Estimates for ideal, clean interfaces

Crystal; Method; Remark; Result
hexagonal TaB2(0001) on orthorhombic GdAlO3(110); ML-predicted r2SCAN+rVV10; this method failed a lab check: work of separation; separation work 1.9 J/m^2
β-Ta2N(10-10) on tetragonal Zr3Te(100); ML-predicted r2SCAN+rVV10; -; separation work 3.6 J/m^2
Zr(0001) on N-ended Ti3AlN(001) (antiperovskite structure); ML-predicted r2SCAN+rVV10; this method has passed no lab check, and failed one on pairs that react; ideal work of separation (W_sep) 3.6 J/m^2
I-42d CdGeAs2(101) on Pnnm RuSb2(010); ML-predicted r2SCAN+rVV10; -; separation work 1 J/m^2
orthorhombic PtGe2(101) on monoclinic HfSe3(001); ML-predicted r2SCAN+rVV10; this method failed a lab check: work of separation; separation work 0.6 J/m^2
cubic LuPd(110) on orthorhombic ScAlN2(100) [wurtzite (11-20)]; ML-predicted r2SCAN+rVV10; this method failed a lab check: work of separation; separation work 2 J/m^2
cubic SrTl(110) on hexagonal Ti3Se4(10-10); ML-predicted r2SCAN+rVV10; -; separation work 1.1 J/m^2
body-centered cubic Nb(110) on tetragonal MoSi2(101); ML-predicted r2SCAN+rVV10; -; separation work 4.3 J/m^2
hexagonal NbSi2(0001) on C49 HfGe2(021); ML-predicted r2SCAN+rVV10; -; separation work 2.3 J/m^2
R-3m Bi2Te3(0001) on Pnma Bi2S3(100); ML-predicted r2SCAN+rVV10; -; separation work 0.2 J/m^2
trigonal HfTe2(0001) on orthorhombic NiSi(001); ML-predicted r2SCAN+rVV10; -; separation work 0.7 J/m^2
Fm-3m Al(110) on P3121 IrGe4(0001); ML-predicted r2SCAN+rVV10; -; separation work 2.1 J/m^2
cubic MgTe2(100) on cubic MgS(100); ML-predicted r2SCAN+rVV10; -; separation work 0.3 J/m^2
Pa-3 PdSb2(110) on Fd-3m HfMo2(110); ML-predicted r2SCAN+rVV10; -; separation work 3.6 J/m^2
P-Ti3AlC(111) on monoclinic Ni3Sn4(001); ML-predicted r2SCAN+rVV10; -; separation work 3.2 J/m^2
hexagonal CdSe(0001)B on rhombohedral RbLaS2(0001); ML-predicted r2SCAN+rVV10; -; separation work 0.6 J/m^2
face-centered cubic Th(100) on tetragonal Mo5Ge3(100); ML-predicted r2SCAN+rVV10; -; separation work 2.9 J/m^2
H-phase Ti2AlN(10-10) on NaCl-type NaI(100); ML-predicted r2SCAN+rVV10; this method failed a lab check: work of separation; separation work 0.4 J/m^2
rhombohedral Bi3Se4(0001) on D03 LaMg3(100); ML-predicted r2SCAN+rVV10; -; separation work 2.4 J/m^2
Pm-3m BaNbO3(110) on Pm-3m Pd3Sn(111); ML-predicted r2SCAN+rVV10; -; separation work 1.2 J/m^2
3C-Ag(110) on orthorhombic Nb2C(100); ML-predicted r2SCAN+rVV10; -; separation work 2.7 J/m^2
face-centered cubic Al(111) on full-Heusler Co2MnSn(111); ML-predicted r2SCAN+rVV10; -; separation work 4 J/m^2
Fd-3m MgCu2(111) on F-43m NiMnSb(100); ML-predicted r2SCAN+rVV10; -; separation work 2.9 J/m^2
CuAu-I-type MnPt(001) on cubic TiN(100); ML-predicted r2SCAN+rVV10; -; separation work 2.4 J/m^2